Within ML-r²SCAN, CaSrMgF6 (space group P-31c) is found to have a mean electron mass of 0.56 electron masses.
VIr3 on top of ZnO (10-10) was studied in ML-r2SCAN with HSE06 band edges (remark: this method failed a lab check), where its electron barrier equals -0.06 eV.
amorphous Zr75N25 was studied in ML-r²SCAN (remark: a learned potential made the glass; the modulus is about 15% above a fully relaxed glass's), where its Young's modulus equals 121 GPa.
Within ML-r2SCAN, averaged at 300 K, over all directions, GeWO4 (space group Pnna) is found to have a mean hole mass of 2.53 mₑ.